These calculated values have been blurred a little, so none is exact

## monoclinic HfO2 in P21/c, Sc_Hf-Ta_Hf complex
approximate HSE06 results
position of the 0/-1 level above the VBM: 4.86 eV

## α-Al2O3, one La atom in place of a host Al atom adjacent to an extra Cu atom between lattice sites
approximate HSE06 results
remark: La_Al–Cu_i(+2) is lower with its parts further apart
location of ε(+2/+1) above the valence band edge: 2.83 eV

## diamond (C), Al_C-B_C complex
approximate HSE06 results
transition level above valence band (+1/0): 0.67 eV

## Hf0.5Zr0.5O2 in hafnia's polar orthorhombic form, with Hf and Zr in alternate (001) planes, Ta on Hf's site next to Y on Hf's site
approximate HSE06 results
transition level above valence band (+1/0): 0.74 eV

## 4H-silicon carbide, complex formed by a fluorine substitutional on carbon and a vanadium substitutional on silicon
approximate DFT-HSE06 results
E(0/2+) - E_VBM: 1.7 eV

## bixbyite Y2O3, Al on Y's site next to N on O's site
approximate HSE06 results
+2/0 level relative to the VBM: 2.06 eV

## low quartz (SiO2), P on Si's site next to interstitial H
approximate HSE06 results
remark: P_Si–H_i(+2) is lower with its parts further apart
+2/0 thermodynamic level (from VBM): 3.82 eV